Properties predicted by machine learning for possibly hypothetical materials.

ML-r²SCAN predicts that VOCl₃ (Pnma) has a Debye temperature from the mean phonon frequency of 488 K. ML-r2SCAN+U gives V₁₀Zn₂Ni₃O₃₀ (C2/c) a Debye temperature from the mean phonon frequency of 779 K.